Provenance: each value below was estimated by a machine-learned model emulating the named method, and none was calculated or measured. Some random noise has been added.

In this work, the incremental interstitial binding energy for interstitial O attached to a complex of one vacancy and two Bi on adjoining lattice sites in germanium (remark: all defects neutral) at the ML-HSE06 level is about 1.8 eV.
For one Cl atom in an interstitial position as a nearest neighbour of H at a site normally held by F in fluorite CaF2 (remark: all defects neutral), we find the ML-HSE06 defect-defect binding energy to be about 4.02 eV.
The ML-HSE06 neutral binding energy (referenced to the two isolated neutral defects, positive if pairing is favoured) for Ru on the Si sublattice immediately neighbouring Cu on the Ge sublattice in SiGe, ordered as zinc blende (the real alloy is random) is 0.4 eV.
If ML-r2SCAN+rVV10 is used for the Pt(111)-on-wurtzite-type ZnO(11-20) interface carrying an amount of Si equivalent to 0.62 ML (remark: this method failed a lab check: a work of adhesion's change between two substrates), the resulting work of separation after relaxation is 2.43 J/m².
Next is one Au atom in an interstitial position adjacent to an interstitial Cr atom in HfO2 (P21/c), where ML-HSE06 puts the pair binding energy (energy of the isolated neutral defects minus that of the neutral pair) at about 2.8 eV.
In this work, the neutral-pair binding energy for a defect pair in Si (Fd-3m) with Ti on the Si sublattice next to substitutional Pd on the Si site at the ML-HSE06 level is 1.49 eV.
Result for Ag(001) on tetragonal zirconia-type ZrO2(001) with Cl at a dose of 9.3e14 cm^-2 between them (remark: not checked against measurements), ML-r2SCAN level, relaxed work of adhesion: about 0.1 J/m2.
As for the 1NN complex of Sb at a site normally held by Cd with a single Li interstitial in zinc-blende CdTe, the pair dissociation energy (energy needed to split the neutral pair into isolated neutral defects) with ML-HSE06 comes out at 0.3 eV.
What does ML-r2SCAN give for the interfacial dopant segregation energy of the F_i defect at the junction of Re and Si(110) (remark: an idealized interface)? -1.5 eV.
ML-r2SCAN puts the separation energy per unit area (after relaxation, impurity kept on the side that minimizes the energy) for the Ru(0001)/BaO-ended cubic perovskite-type BaZrO3(001) junction incorporating 5.7e14 Cr atoms per square centimetre (remark: not checked against measurements) at 2.2 J/m2.
Note on a single B interstitial next to the Fe_i defect in SiGe (remark: all defects neutral): defect-pair binding energy with ML-HSE06 is 2.2 eV.
The ML-r2SCAN value of the impurity-modified work of separation for Ta(110) in contact with M′-fergusonite-type YTaO4(010) across an interface containing C at a coverage of 1/2 ML (remark: not checked against measurements) is 0.0 J/m2.
With exchange and correlation described by ML-r2SCAN+rVV10, the relaxed interfacial work of separation for Cd(0001) on B-ended Ta2B(001) (CuAl2 structure) with 2.0 atoms/nm² of F between them (remark: this method has passed no lab check, and failed one on pairs that react) is about 1.5 J/m².
Going by ML-HSE06, the neutral-interstitial binding energy for Au at an interstitial site trapped by a complex of one vacancy and three Ga on adjoining lattice sites in silicon should be 4.6 eV.
